Task: estimate the ML model of a dielectric-dependent hybrid + spin-orbit coupling result for the KTaO₃–LaScO₃ heterointerface on SrTiO₃(001) (remark: this method failed a lab check).
Answer: valence band offset (KTaO₃ relative to LaScO₃) -0.29 eV

Q: What does ML-DFT (r2SCAN) give for amorphous Al47Te28Hf25 oxide (remark: a learned potential made the glass)?
A: The ε(0) is 13.2.

Q: What does ML-r2SCAN+rVV10 give for cubic Al16 Hf6 Rh7 [#225]?
A: The modulus of elasticity in shear is 86 GPa.

Q: What does ML-HSE06 + spin-orbit coupling give for the Al₀.₉₃₇₅In₀.₀₆₂₅Sb–Al₀.₆₈₇₅In₀.₃₁₂₅P heterointerface on GaSb(110) (remark: this method failed a lab check)?
A: The conduction band offset (In₀.₃₁₂₅Al₀.₆₈₇₅P relative to In₀.₀₆₂₅Al₀.₉₃₇₅Sb) is -0.80 eV.

Q: What does ML-G0W0 with spin-orbit coupling give for tetragonal Ag2 Cd1 O4 [#88]?
A: The predicted energy gap is 1.92 eV.

Task: estimate the ML-DFT (r2SCAN) result for a neutral Lu vacancy defect in rhombohedral Lu4 O9 Ra3 [#148] (Lu-rich chemical potentials).
Answer: ΔEf 12.45 eV

Q: What does ML-r2SCAN+U give for Ca3Fe2TeO9 [P-3c1]?
A: The electron effective mass m* is 7.9 mₑ.

Task: estimate the ML-DFT (r2SCAN) result for Sm2TiIn3Pd4 [P3m1].
Answer: intrinsic resistivity at 300 K 89 uOhm cm

Q: What does ML-DFT (r2SCAN) give for amorphous SiO2/HfO2 with an oxide layer of 75% Ac and 25% Sr (remark: a learned potential made the glass; this method failed a lab check; the HfO2 is largely crystalline)?
A: The Vth change is -0.756 V.

Task: estimate the ML-hybrid DFT (HSE06) result for triclinic Au1 F6 Tl1 [#2].
Answer: optical permittivity ε_opt 2.91

Task: estimate the ML-DFT (r2SCAN) result for a (311̄) slab of monoclinic Al4 Ge1 O8 [#12] (from the bulk band edges).
Answer: ionization potential (IP) 8.10 eV

Task: estimate the ML-r2SCAN+U result for triclinic La1 Mo2 O6 [#2].
Answer: modulus of elasticity in shear 54 GPa